Learned estimates of DFT results (not calculations).

Formula	Space group	Case	Theory	Remark	Result
CuLaBa	Cmcm	-	ML-r2SCAN meta-GGA	-	shear elastic modulus 7.9 GPa
Ta2Bi3O2N5	I4/mmm	-	ML-r2SCAN meta-GGA	-	electron effective mass m* 0.238 m_0
BaSrCr2O8	P-1	-	ML-r2SCAN meta-GGA	-	hole effective mass m_h* 6.8 m_0
Zn3V2TeO10	Pmn21	-	ML-r2SCAN meta-GGA	-	bulk modulus B_0 73 GPa
Zr3PN2	Immm	single P ↔ N site swap, charge: 0	ML-r2SCAN meta-GGA	-	energy required to interchange two atoms on nearby lattice sites 2.99 eV
hexagonal Ru(10-11)/tetragonal Cu2ZnGeSe4(001) interface	-	-	ML-r²SCAN+rVV10 with HSE06 band edges	this method failed a lab check	Schottky barrier height for electrons 0.29 eV
NiAlBO4	Pnma	(010) surface	ML-r2SCAN meta-GGA	-	IP 5.54 eV
Pd3B/InAs(001) stack	-	-	ML-r2SCAN meta-GGA	-	γ_int 0.45 J m-2
iron in palladium at 700 K	-	-	ML-r2SCAN meta-GGA	-	Gibbs energy of GB segregation -0.08 eV
Mg(0001)/Sr2TiO4(001) (K2NiF4 type) interface	-	-	ML-r²SCAN+rVV10 with HSE06 band edges	-	Schottky barrier height for electrons -0.04 eV
amorphous AlHfYOx (Al:Hf:Y = 46:32:22)	-	-	ML-r²SCAN with HSE06's shift	a learned potential made the glass; this method failed a lab check	estimated Tauc optical gap 5.77 eV
SnIr5PtScB	Imm2	-	ML-r2SCAN meta-GGA	-	shear elastic modulus 121 GPa
Ba3IrCu	P21/m	-	ML-r2SCAN meta-GGA	-	shear elastic modulus 7.7 GPa
CdNi(SO4)2	P-1	-	ML-r2SCAN meta-GGA	-	hole effective mass m_h* 5.5 m_0
Fe–Co–Zr glass (59 at.% Fe, 27 at.% Co and 14 at.% Zr)	-	-	ML-r2SCAN meta-GGA	a learned potential made the glass	per-atom formation energy 0.02 eV/atom
Ba0.5Pb0.5Hf0.5Ti0.5O3/LaSc0.75Al0.25O3 heterojunction (substrate: SrTiO3(001))	-	-	an ML model of a dielectric-dependent hybrid + spin-orbit coupling	this method failed a lab check	conduction band step from the first layer to the second layer 2.20 eV